Estimates only: a machine-learned model predicted what each named method would give, and no value below is a calculation or measurement. Some random noise has been added.

Next is the Na_i–S_i complex in ordered Hf0.5Zr0.5O2 (Pc, ordered mixed crystal), where ML-HSE06 hybrid DFT puts the pair binding energy (positive if bound) for neutral pair from neutral constituents at 3.4 eV.
Checked the ML-r2SCAN meta-GGA interfacial work of separation for the Cu (001)/α-cristobalite-type SiO2 (101) stack with 3/4 ML of chlorine between the layers (remark: not checked against measurements) and got 0.1 J/m^2.
Here the binding energy (positive if they attract) (between neutral defects) for P on N's site next to interstitial H in wurtzite AlN (P63mc) is given by ML-HSE06 hybrid DFT as 1.14 eV.
Within ML-HSE06 hybrid DFT, the Eb for neutral pair from neutral constituents (isolated defects minus complex) for the phosphorus–zinc complex (PSi–ZnSi) in beta-silicon nitride comes to about 4.79 eV.
As for antimony on a host lattice site at the interface of RuO2 on Si (110) (remark: an idealized interface), the best-site segregation energy with ML-r2SCAN meta-GGA comes out at -0.3 eV.
The ML-HSE06 hybrid DFT binding energy (positive if they attract) (between neutral defects) for Ta on Ge's site next to interstitial Au in zinc-blende SiGe (F-43m, an ordered alloy) is 3.10 eV.
For a single tin atom replacing Si at the interface that Si (110) forms with SrGe (relaxed from COD 2311053) (remark: an idealized interface), the ML-r2SCAN meta-GGA segregation energy per atom (most stable interface position minus a position inside the semiconductor) is about -0.8 eV.
Result for the vanadium interstitial at the boundary between Ge (110) and a film of Mo3Ge (A15) (remark: an idealized interface), ML-r2SCAN meta-GGA level, minimum segregation energy (interface minus semiconductor interior, at the most favourable site): -2.96 eV.
The ML-HSE06 hybrid DFT pairing energy (neutral defects, energy cost of separating the pair) for a defect pair of a gold interstitial and a ruthenium interstitial in zinc-blende GaSb is 0.83 eV.
With ML-r2SCAN+rVV10, the relaxed interfacial work of separation for In (101)/HfC (001) with boron at a dose of 3.4e14 cm^-2 between film and substrate (remark: this method has passed no lab check, and failed one on pairs that react) is 1.81 J/m^2.
